Estimated by a model fitted to DFT

According to surrogate HSE, Li on In's site next to Si on In's site in bixbyite In2O3 (Ia-3) (remark: shallow levels aren't counted) has a transition level ε(0/-) measured from the VBM of 1.19 eV. According to ML-HSE, I on O's site next to Ti on Hf's site in monoclinic HfO2 (P21/c) (remark: shallow levels aren't counted) has a transition level ε(3+/+) measured from the VBM of 1.18 eV.